Predictions of a model fitted to DFT for materials that may not exist.

amorphous 41.8Bi2O3·58.2ZnO was studied in ML-r2SCAN+rVV10 (remark: a learned potential made the glass), where its elastic modulus equals 49.9 GPa.

Within ML-r2SCAN+rVV10, amorphous In10Ge22Te24Se44 (remark: a learned potential made the glass) is found to have an elastic modulus of 21.6 GPa.

Within ML-r2SCAN+rVV10, amorphous 60.4Bi2O3·19.8Ga2O3·19.8PbO (remark: a learned potential made the glass) is found to have an elastic modulus of 42.3 GPa.

Within ML-r2SCAN+rVV10, amorphous Ge33As14Se53 (remark: a learned potential made the glass) is found to have an elastic modulus of 22.2 GPa.

amorphous Zn70Sn25Zr5 oxide was studied in ML-r2SCAN+rVV10 (remark: a learned potential made the glass), where its elastic modulus equals 108 GPa.

amorphous Zr58Zn27Si8Sb7 oxide was studied in ML-r2SCAN+rVV10 (remark: a learned potential made the glass), where its elastic modulus equals 120 GPa.

Within ML-r2SCAN, amorphous W39Si19B42 (remark: a learned potential made the glass; the modulus is about 15% above a fully relaxed glass's) is found to have an elastic modulus of 248 GPa.

amorphous Mg3Te72Se25 was studied in ML-r2SCAN+rVV10 (remark: a learned potential made the glass), where its elastic modulus equals 18.5 GPa.